Rough figures, taken from calculations and perturbed at random

With approximate HSE, we obtain for the silicon-carbon pair (Si_{N}–C_{N}) in beta-Si3N4 (remark: the host may rearrange around C_N–Si_N(+2)) a charge-state transition level (0/2+) referenced to the VBM of 0.45 eV.
Calculations on the vacancy-lanthanum pair (V_{O}–La_{Hf}) in ordered Hf0.5Zr0.5O2 (Pc, no. 7) (ordered alloy) with approximate HSE yield a charge-state transition level (1+/2+) referenced to the VBM of 0.23 eV.
With approximate HSE, we obtain for the boron-boron pair (B_{Si}–B_{C}) in 3C-SiC a charge-state transition level (0/1+) referenced to the VBM of 0.34 eV.
With approximate HSE, we obtain for Be on Ga's site next to a vacancy of As in zinc-blende GaAs (F-43m) (remark: the host may rearrange around Be_Ga–v_As(-2)) a charge-state transition level (2−/0) referenced to the VBM of 1.24 eV.